Surrogate-model predictions

## zinc blende InP, Ga_P-Ba_In pair
estimated HSE results
pair binding energy (neutral defects, isolated defects minus complex): 1.01 eV